Estimates for ideal, clean interfaces

Within estimated r2SCAN+rVV10, Fd-3m LiZn(111) on P63/mmc Mg(0001) is found to have a work of separation W_sep of 1.06 J/m².
P63/mmc Re(0001) on Fm-3m Li2Te(110) was studied in estimated r2SCAN+rVV10 (remark: this method failed a lab check: work of separation), where its work of separation W_sep equals 1.25 J/m².
Within estimated r2SCAN+rVV10, Ni₂Si (001)/Ru (101̄0) is found to have a work of separation W_sep of 4.58 J/m².
Pd (100)/Ti₂GaN (0001) was studied in estimated r2SCAN+rVV10, where its work of separation W_sep equals 5.62 J/m².
Within estimated r2SCAN+rVV10, Li (110) bonded to polar orthorhombic hafnia-structured HfO₂ (110) (remark: this method failed a lab check: a work of adhesion's change between two substrates) is found to have a work of separation W_sep of 1.61 J/m².
MoP (101̄1)/Cu (110) was studied in estimated r2SCAN+rVV10, where its work of separation W_sep equals 3.14 J/m².
Within estimated r2SCAN+rVV10, Pm-3m CsBr(110) on Fd-3m C(100) is found to have a work of separation W_sep of 0.62 J/m².
TaGe₂ (101̄0)/MgBr₂ (0001) was studied in estimated r2SCAN+rVV10 (remark: this method failed a lab check: work of separation), where its work of separation W_sep equals 0.44 J/m².
Ir (110)/Ir₃Si (110) was studied in estimated r2SCAN+rVV10, where its work of separation W_sep equals 5.34 J/m².
Im-3m Mo(111) on Pm-3m SrTiO3(100) was studied in estimated r2SCAN+rVV10 (remark: this method failed a lab check: work of separation), where its work of separation W_sep equals 2.34 J/m².
Ge (111)/Sr₂NI (0001) was studied in estimated r2SCAN+rVV10, where its work of separation W_sep equals 0.48 J/m².
Within estimated r2SCAN+rVV10, AuSn (0001)/Cu₂SnTe₃ (101) is found to have a work of separation W_sep of 1.22 J/m².
Within estimated r2SCAN+rVV10, P4/mbm V3B2(201) on Fm-3m Co2FeSi(110) is found to have a work of separation W_sep of 5.38 J/m².
Ru (0001) bonded to W₂C (101) was studied in estimated r2SCAN+rVV10 (remark: this method has passed no lab check, and failed one on pairs that react), where its work of separation W_sep equals 4.87 J/m².
TiAl (110)/ZrB₂ (101̄1) was studied in estimated r2SCAN+rVV10, where its work of separation W_sep equals 3.18 J/m².
Within estimated r2SCAN+rVV10, Ti₂Se (110)/hexagonal MoTe₂ (0001) (remark: this method failed a lab check: work of separation) is found to have a work of separation W_sep of 1.34 J/m².
Within estimated r2SCAN+rVV10, Al (100)/Nb₂C (011) is found to have a work of separation W_sep of 3.09 J/m².
Ta₃B₂ (110)/TmTl (110) was studied in estimated r2SCAN+rVV10, where its work of separation W_sep equals 3.2 J/m².
Within estimated r2SCAN+rVV10, Cmcm ScGe(001) on P4/mbm YB4(110) is found to have a work of separation W_sep of 3.14 J/m².
Within estimated r2SCAN+rVV10, PrMg (100)/CuInTe₂ (103) (remark: this method failed a lab check: work of separation) is found to have a work of separation W_sep of 2.08 J/m².
Pd (100)/PrOCl (001) was studied in estimated r2SCAN+rVV10 (remark: this method failed a lab check: work of separation), where its work of separation W_sep equals 0.75 J/m².
NdScO₃ (100)/MgAl₂O₄ (110) was studied in estimated r2SCAN+rVV10, where its work of separation W_sep equals 2.83 J/m².
RbLuS₂ (101̄4)/WSe₂ (0001) was studied in estimated r2SCAN+rVV10, where its work of separation W_sep equals 0.34 J/m².
Within estimated r2SCAN+rVV10, Im-3m W(110) on Pnma Co2Si(101) is found to have a work of separation W_sep of 5.49 J/m².